Properties predicted by machine learning for known or invented materials (not first-principles results)

formula	space group	functional	calculated density [g/cm³]
ordered Sn0.25Ge0.75	Pm-3m, No. 221	ML-r²SCAN	6.1
La4Ni3Cu	R-3m, No. 166	ML-r²SCAN	7.2
KTi4F12	R-3	ML-r²SCAN	3.0
ordered NaAl2.4Ga3.6Ir	R3m, No. 160	ML-GGA-PBEsol	6.3
TaFe4H4	I4/m, No. 87	ML-GGA-PBEsol	9
In2N	P-3m1, No. 164	ML-r²SCAN	7.1
Mg2ScWO6	P1, No. 1	ML-r2SCAN+U	5.7
AsP3O4F4	Pnma, No. 62	ML-r2SCAN+rVV10	2.8
Na4Gd3Si3BrO12	P-43n, No. 218	ML-r²SCAN	4.5
Zr6NiSe2	P-62m, No. 189	ML-r²SCAN	7.3
Zr2TiMn4Ga3Ge64C3	Pm, No. 6	ML-r²SCAN	5.5
Cu2MgAl2S5	P-1, No. 2	ML-HSE	3.1
Hf4PdC3	P63/mmc, No. 194	ML-r²SCAN	13
La2SnO4	I4/mmm, No. 139	ML-r²SCAN	6.4
La4ZnGa10Au	P4mm, No. 99	ML-r²SCAN	7.3
Li3AcSc2Te6	C2/m	ML-r2SCAN+rVV10	5.4
C8H12MnN2O4Se	Pmc21, No. 26	ML-r2SCAN+rVV10	2.1
V2Pd9Ti	P4/mmm, No. 123	ML-r²SCAN	11
Nd2SbO2	I4/mmm	ML-r²SCAN	6.6
Ru2TaTl	P4/mmm, No. 123	ML-r²SCAN	15
CoPd4Pt3	C2/m, No. 12	ML-r²SCAN	15
Zr2AgAu6Ge	R-3m, No. 166	ML-r²SCAN	14
CoTc7Ni8Ir8	P21/c, No. 14	ML-r²SCAN	15
SrLa5As6	C2/m, No. 12	ML-r2SCAN+rVV10	5.8